Q: What does ML-r2SCAN+rVV10 give for B4 In1 O12 Sc3 (space group R32, rhombohedral)?
A: The estimated bandgap energy is 4.19 eV.

Task: estimate the ML model of a learned potential result for a-Ge47Si12Te41 (at.%).
Answer: density 4.93 g/cm³

Q: What does ML-r2SCAN give for a neutral vacancy on the O sublattice (V_O) in Cr1 Ga3 Ni1 O13 Se3 (space group P-1, triclinic) (oxygen chemical potential at its upper limit)?
A: The ΔEf is 3.10 eV.

Task: estimate the ML-HSEsol result for Ge4 Re3 Se3 (space group Im-3m, cubic).
Answer: estimated bandgap energy 0.87 eV

Q: What does ML-HSE06 give for a vacancy on the Ti sublattice (V_Ti) in B2 O5 Ti1 (space group Pbcn, orthorhombic) (remark: further charges may be stable)?
A: The acceptor ionization energy (0/1-) is 1.94 eV.

Task: estimate the ML-r2SCAN+rVV10 result for the (100) facet of Ba15 Ge2 N18 Si4 (space group P212121, orthorhombic).
Answer: ionization potential 1.97 eV

Q: What does ML-r2SCAN give for Ag3 Cd2 O6 Os1 (space group C2/m, monoclinic)?
A: The electron effective mass is 0.93 m0.

Task: estimate the ML-r2SCAN+rVV10 result for Fm-3m Ir(100) on R-3c LaAlO3(11-20) (remark: this method failed a lab check).
Answer: work of interfacial separation 1.78 J/m²

Task: estimate the ML-r2SCAN+rVV10 result for Bi1 Cr2 Lu1 O6 (space group Imma, orthorhombic).
Answer: estimated bandgap energy 1.86 eV

Task: estimate the ML-r2SCAN result for the Pd host with Hf solute at T = 850 K.
Answer: free energy of solute segregation to grain boundaries 0.01 eV

Q: What does ML-r2SCAN give for the (102) surface of Mn5CuGa4 (space group P4/mmm)?
A: The WF is 4.40 eV.

Q: What does ML-r2SCAN with HSE06 band edges give for Zr incorporated on the Lu sublattice (Zr_Lu) in Bi1 Lu1 O3 (space group C2/c, monoclinic) (remark: further charges may be stable)?
A: The (1+/0) donor level above the valence band is 3.38 eV.

Task: estimate the ML-r2SCAN result for the (001) facet of Bi1 Pt1 Si2 (space group Cmcm, orthorhombic).
Answer: WF 4.39 eV

Q: What does ML-RPBE give for the (20-21) facet of C2 Si1 Ta4 Zn1 (space group P-6m2, hexagonal)?
A: The Ead of N using RPBE is -1.76 eV.

Q: What does ML-r2SCAN give for Mg3Ga4O9 (space group Cmm2) (remark: without LO-TO splitting)?
A: The highest-frequency Γ mode without LO–TO splitting is 780 cm-1.

Task: estimate the ML-r2SCAN result for B1 Cr2 Na1 O8 (space group C2/m, monoclinic).
Answer: mh* 3.3 m0

Task: estimate the ML-HSE06, on the structure from r2SCAN+U result for Ag7 O24 P4 V4 (space group Amm2, orthorhombic).
Answer: high-frequency relative permittivity 4.34

Task: estimate the ML-HSE06 result for β-CuSCN (space group P63mc, hexagonal).
Answer: estimated bandgap energy 3.20 eV

Q: What does ML-HSE06 with spin–orbit coupling give for the junction between InP and AlAs, strained to InP (110) (remark: this method failed a lab check)?
A: The conduction band offset ΔEc (positive if lower in InP) is 0.44 eV.

Q: What does ML-r2SCAN+rVV10 with HSE06 band edges give for Ni(111) on KTaO3(110) (cubic perovskite structure)?
A: The n-type barrier height is -0.20 eV.

Q: What does an ML model of the study of adsorption in HSE06 (starting from r2SCAN's structures) give for the (20-21) facet of Mo12 P7 (space group P-6, hexagonal)?
A: The HSE06 ΔE_ads(H) is -1.13 eV.

Q: What does ML-r2SCAN+rVV10 with HSE06 band edges give for the Au (001)/Sr-ended SrHfO3 (010) interface?
A: The n-type barrier height is 3.40 eV.

Q: What does ML-r2SCAN+rVV10 give for Br3 Ca2 Mg1 Sb1 (space group Pca21, orthorhombic)?
A: The mh* is 0.72 m0.

Q: What does ML-r2SCAN give for Ti5Si3/c-BN (110)?
A: The interface energy is 3.11 J/m².